Estimates, from a fitted model

# ML-estimated volume per atom [Å³]; ML-estimated highest phonon frequency [THz]; ML-estimated bulk modulus [GPa]; ML-estimated formation energy [eV atom⁻¹]
Fe3As2Cl4O4 18.65 22.5 28.0 -1.29
Cu3SiZn3 13.50 9.96 116 -0.13
NaSm2SbO6 13.25 20.7 117 -2.88
Pr2B2MoS9 21.2 26.3 43.8 -1.21
Er2Mo2O1.5C1.5 13.93 23.0 185 -1.36
Cu(NSiO)2 11.73 34.7 103 -1.64
lithium iridium oxide (Li8Ir3O8) 9.44 19.4 90 -1.60
lanthanum magnesium manganese boride (LaMgMn2B7) (Pbam) 10.13 26.9 169 -0.46